Estimates, from a fitted model

Each compound, then its ML-estimated polycrystalline bulk modulus [GPa]
VSi2IO6: 50
SrAl1.7Ga0.3Ge2O8: 81
GdCu2O4: 151
YNiC: 140
Hf0.68Cd0.32O2: 181
Be4Nb6O19: 179
Al8Ni7Yb: 145
Cu3As0.196P0.784O0.05 (Pm-3m): 120
Eu2Fe3Re5O22: 68
SrGa2Si2: 64
CrIn: 82
Ba4FeIrBr3O15: 51
Pt2Au: 247
Fe5S: 139
VB4: 241
Na7Ti3CrGe2O15: 84
Nb5B2Si: 227
YTiCd3 (Pnma): 72
Ta3Te4: 56
Sr2TiBiO6: 139
Mn0.996Fe0.003Ni0.001CO3: 111
InPbO3: 135
Yb7Sc3O15: 158
KAlGeO4: 53